formula & symmetry & system & functional & workfunction [eV] \\
\hline
(01$\bar{1}$1) TbZrNi$_{4}$Sb$_{2}$ surface & P$\bar{3}$ & - & ML-DFT (r2SCAN) & 3.77 \\
ScZn4Ga & P6/mmm & (11-22) surface & ML-DFT (r2SCAN) & 4.12 \\